Surrogate-model predictions

Compound; Space group; System; Functional; Remark; Result
quartz (silica); P3_221; C_Si–Ca_Si complex; ML-predicted HSE06; shallow levels aren't counted; transition level above valence band (+2/+1) 0.44 eV
tungstenite (tungsten disulfide); P6_3/mmc; Cl_S–Sr_W complex; estimated HSE06; -; binding energy (positive if they attract) (Cl_S(+1) + Sr_W(-2) → Cl_S–Sr_W(-1)) 1.61 eV
alpha-alumina; R-3c; La_Al–Na_Al complex; estimated HSE06; -; binding energy (positive if they attract) (Fermi level at the conduction band's bottom) 0.29 eV
baddeleyite-type hafnium oxide; -; F_O–Mn_Hf complex; ML-predicted HSE06; -; binding energy (positive if they attract) (between neutral defects) 4.18 eV
tetragonal germanium dioxide; -; Ca_Ge–S_O complex; surrogate HSE06; -; binding energy (positive if they attract) (Ca_Ge(0) + S_O(+2) → Ca_Ge–S_O(+2)) 3.58 eV
diamond cubic silicon; -; Cr_i–Fe_i complex; estimated HSE06; -; binding energy (positive if they attract) (between neutral defects) 0.56 eV
HfZrO4; Pc; P on O's site next to Ti on Zr's site, an ordered alloy; surrogate HSE06; -; binding energy (positive if they attract) (between neutral defects) 0.73 eV
beta-silicon nitride; -; B_Si–C_N complex; ML-estimated HSE06; -; binding energy (positive if they attract) (B_Si(-1) + C_N(-1) → B_Si–C_N(-2)) -0.94 eV